1. Co3Sc on amorphous HfO2: ML-DFT-r2SCAN (remark: a learned potential made the glass) rigid work of separation 3.4 J/m2
2. amorphous Al2O3/largely disordered IrMg interface, interfacial oxygen 7 nm⁻²: ML-DFT-r2SCAN (remark: a learned potential made the glass) rigid work of separation 3.4 J/m2
3. crystalline TaN on amorphous SiO2: ML-DFT-r2SCAN (remark: a learned potential made the glass) rigid work of separation 0.6 J/m2
4. amorphous HfO2/crystalline BaTaN2 interface: ML-DFT-r2SCAN (remark: a learned potential made the glass) rigid work of separation 2.3 J/m2
5. amorphous HfO2/PtTc interface: ML-DFT-r2SCAN (remark: a learned potential made the glass) rigid work of separation 2.2 J/m2
6. amorphous HfSiO4/Ga3Ti interface, interfacial oxygen 4.5 nm⁻²: ML-DFT-r2SCAN (remark: a learned potential made the glass) rigid work of separation 1.6 J/m2
7. amorphous Al2O3/crystalline IrW interface, interfacial oxygen 2 nm⁻²: ML-DFT-r2SCAN (remark: a learned potential made the glass) rigid work of separation 2.2 J/m2
8. MoPd on amorphous ZrO2: ML-DFT-r2SCAN (remark: a learned potential made the glass) rigid work of separation 1.8 J/m2
9. La3Sb on amorphous HfSiO4: ML-DFT-r2SCAN (remark: a learned potential made the glass) rigid work of separation 2.5 J/m2
10. amorphous ZrO2/NiZr interface: ML-DFT-r2SCAN (remark: a learned potential made the glass) rigid work of separation 3.6 J/m2
11. amorphous HfO2/largely disordered La3Ni interface: ML-DFT-r2SCAN (remark: a learned potential made the glass) rigid work of separation 3.6 J/m2
12. amorphous ZrO2/largely disordered Pt3Sr interface, interfacial oxygen 2 nm⁻²: ML-DFT-r2SCAN (remark: a learned potential made the glass) rigid work of separation 2.9 J/m2
13. amorphous HfO2/crystalline Al3Co interface, interfacial oxygen 2 nm⁻²: ML-DFT-r2SCAN (remark: a learned potential made the glass) rigid work of separation 2.7 J/m2
14. amorphous ZrO2/Ti3Rh interface: ML-DFT-r2SCAN (remark: a learned potential made the glass) rigid work of separation 4.2 J/m2
15. Nb3V on amorphous Al2O3 with 4.5 O/nm² between them: ML-DFT-r2SCAN (remark: a learned potential made the glass) rigid work of separation 2.3 J/m2
16. amorphous HfO2/crystalline Cd interface: ML-DFT-r2SCAN (remark: a learned potential made the glass) rigid work of separation 0.4 J/m2
17. amorphous ZrO2/Pb3Co interface: ML-DFT-r2SCAN (remark: a learned potential made the glass) rigid work of separation 0.2 J/m2
18. amorphous Al2O3/BiRh interface: ML-DFT-r2SCAN (remark: a learned potential made the glass) rigid work of separation 0.1 J/m2
19. Pb3Sn on amorphous Al2O3: ML-DFT-r2SCAN (remark: a learned potential made the glass) rigid work of separation 0.3 J/m2
20. amorphous Al2O3/In3Rh interface, interfacial oxygen 2 nm⁻²: ML-DFT-r2SCAN (remark: a learned potential made the glass) rigid work of separation 1.5 J/m2
21. amorphous HfO2/InRu interface: ML-DFT-r2SCAN (remark: a learned potential made the glass) rigid work of separation 0.5 J/m2
22. amorphous SiO2/MoRh interface: ML-DFT-r2SCAN (remark: a learned potential made the glass) rigid work of separation 1.1 J/m2
23. crystalline NiZr on amorphous Al2O3 with 2 O/nm² between them: ML-DFT-r2SCAN (remark: a learned potential made the glass) rigid work of separation 3.4 J/m2
24. amorphous HfO2/La3W interface: ML-DFT-r2SCAN (remark: a learned potential made the glass) rigid work of separation 3.0 J/m2
25. LuTa on amorphous Al2O3 with 4.5 O/nm² between them: ML-DFT-r2SCAN (remark: a learned potential made the glass) rigid work of separation 3.3 J/m2
26. amorphous Al2O3/BeAl interface: ML-DFT-r2SCAN (remark: a learned potential made the glass) rigid work of separation 2.0 J/m2
27. TiNb on amorphous SiO2: ML-DFT-r2SCAN (remark: a learned potential made the glass) rigid work of separation 3.1 J/m2
28. amorphous ZrO2/crystalline Nb3ZrN4 interface: ML-DFT-r2SCAN (remark: a learned potential made the glass) rigid work of separation 2.3 J/m2
29. amorphous HfO2/crystalline Ti3Hf interface, interfacial oxygen 4.5 nm⁻²: ML-DFT-r2SCAN (remark: a learned potential made the glass) rigid work of separation 3.8 J/m2
30. W3Ta on amorphous HfO2: ML-DFT-r2SCAN (remark: a learned potential made the glass) rigid work of separation 3.2 J/m2
31. amorphous HfO2/crystalline Ti3PbC4 interface, interfacial oxygen 2 nm⁻²: ML-DFT-r2SCAN (remark: a learned potential made the glass) rigid work of separation 3.3 J/m2
32. amorphous Al2O3/crystalline PtC interface, interfacial oxygen 2 nm⁻²: ML-DFT-r2SCAN (remark: a learned potential made the glass) rigid work of separation 2.1 J/m2